Estimated by a model fitted to DFT

crystal	space group	system	method	remark	result
monoclinic HfO2	-	Ti on the Hf sublattice and the Hf_O substitutional defect on neighbouring sites	estimated HSE06	shallow levels aren't counted	position of the +2/+1 level above the VBM 3.58 eV
wurtzite GaN	-	nearest-neighbor pair of lutetium on the gallium site and arsenic substituting for nitrogen	ML-predicted HSE06	shallow levels aren't counted	+1/0 level, VBM-referenced 0.61 eV
alpha-quartz SiO2	-	Sc on Si's site next to interstitial Na	ML-predicted HSE06	shallow levels aren't counted	ε(+1/0) referenced to the valence band edge 0.67 eV
wurtzite AlN	-	one C atom in place of a host Al atom paired with As at a site normally held by N at nearest-neighbour distance	ML-predicted HSE06	shallow levels aren't counted	ε(-1/-2) referenced to the valence band edge 4.92 eV
HfZrO4	Pc	beryllium substituting for hafnium next to lithium at a hafnium site, an ordered alloy	ML-predicted HSE06	shallow levels aren't counted	-1/-2 ionization level above the VBM 1.56 eV
4H-carborundum	P6_3mc, no. 186	complex of interstitial vanadium and a Sn-for-Si substitution	ML-estimated HSE06	shallow levels aren't counted	(3+/2+) level relative to the valence band maximum 0.54 eV